Approximate values from a learned model

Si21Sn3P16Se24 (P-1) / ML-r2SCAN+rVV10 / estimated E_gap 1.07 eV
BiSnF7 (bismuth tin fluoride) (P2_1, no. 4) / ML-r2SCAN0 / high-frequency relative permittivity 2.33
LiCd2AlSiP4 (C2) / ML-r2SCAN meta-GGA / enthalpy of formation -0.45 eV per atom
zinc(II) carbonate (R-3c, no. 167), interstitial H (H_i), at the defect's most favorable μ limit / ML-r2SCAN with HSE06 band edges (remark: further charges may be stable) / E_form (EF at midgap) 1.84 eV
orthorhombic SrH2(011) contacted by delafossite PtCoO2(01-12) / ML-r2SCAN+rVV10 with HSE06 band edges (remark: this method failed a lab check) / electron Schottky barrier 1.92 eV
melt-quenched amorphous Ta0.87B0.09C0.04 / ML-r2SCAN meta-GGA (remark: a learned potential made the glass) / mass density 15.50 g/cm^3
(110)-oriented intermetallic Ag2CuVCa4 surface (P-42m, no. 111) / ML-r2SCAN+rVV10 / specific surface energy 0.78 J/m^2
CsY2BiO6 (cesium yttrium bismuth oxide) (R-3, no. 148) / ML-r2SCAN meta-GGA / hole effective mass mh* 4.9 m_e